crystal	method	remark	electron barrier [eV]
tetragonal TaTe4 (100)/GeC2N4 (100) (Pn-3m)	ML-r2SCAN+rVV10 with HSE06 band edges	this method failed a lab check	2.86
I4/mmm WSi2(001) on Pnma BaSi2O5(100)	ML-r2SCAN+rVV10 with HSE06 band edges	this method failed a lab check	4.37
Pm-3m RuAl(110) on F-43m CdSe(110)	ML-r2SCAN+rVV10 with HSE06 band edges	this method failed a lab check	-0.34
P63/mmc Co(0001) on I4/mmm Sr2ZnN2(001), fit 3	ML-r2SCAN+rVV10 with HSE06 band edges	this method failed a lab check	1.22
R-3m Sb(0001) on P-3m1 La2O3(01-11)	ML-r2SCAN+rVV10 with HSE06 band edges	this method failed a lab check	3.13
hexagonal NiAs (10-11)/cubic SrF2 (111), coincidence cell 2	ML-r2SCAN+rVV10 with HSE06 band edges	this method failed a lab check	3.45
monoclinic MoO2 (010)/tetragonal K2HgO2 (001)	ML-r2SCAN+rVV10 with HSE06 band edges	this method failed a lab check	2.74
P-6m2 WC(10-10) on P-31m Li2ZrF6(10-10)	ML-r2SCAN+rVV10 with HSE06 band edges	this method failed a lab check	4.30
P4/nmm CuMnAs(100) on F-43m LuNiSb(110)	ML-r2SCAN+rVV10 with HSE06 band edges	this method failed a lab check	0.25
monoclinic NbSb2 (20-1)/orthorhombic ZnGeN2 (100)	ML-r2SCAN+rVV10 with HSE06 band edges	this method failed a lab check	1.23
TaN (10-10) (P-6m2)/half-Heusler TaRuSb (100)	ML-r2SCAN+rVV10 with HSE06 band edges	this method failed a lab check	0.67
tetragonal YSi2 (001)/monoclinic CuNbO3 (110)	ML-r2SCAN+rVV10 with HSE06 band edges	this method failed a lab check	0.39
cubic ZrB12 (100)/B6Sb (10-11) (R-3m)	ML-r2SCAN+rVV10 with HSE06 band edges	this method failed a lab check	1.48
bct In (110)/tetragonal BaO2 (001)	ML-r2SCAN+rVV10 with HSE06 band edges	this method failed a lab check	1.83
orthorhombic Ni2Si (101)/cubic BaSnO3 (110)	ML-r2SCAN+rVV10 with HSE06 band edges	this method failed a lab check	-0.43
orthorhombic NbB (111)/rhombohedral GeTe (11-20)	ML-r2SCAN+rVV10 with HSE06 band edges	this method failed a lab check	0.58